{"formula": "melt-quenched amorphous Si44B33Te23 (at.%)", "xc": "ML-r²SCAN+rVV10", "remark": "a learned potential made the glass", "mass density (ρ) [g/cm3]": 4.17}
{"formula": "melt-quenched amorphous (HfO2)0.919(Ta2O5)0.081", "xc": "ML-r²SCAN+rVV10", "remark": "a learned potential made the glass", "mass density (ρ) [g/cm3]": 9.32}
{"formula": "melt-quenched amorphous Ga25Bi15Te60 (at.%)", "xc": "ML-r²SCAN+rVV10", "remark": "a learned potential made the glass", "mass density (ρ) [g/cm3]": 5.73}
{"formula": "melt-quenched amorphous Ga12Ge45Si16Te27 (at.%)", "xc": "ML-r²SCAN+rVV10", "remark": "a learned potential made the glass", "mass density (ρ) [g/cm3]": 5.03}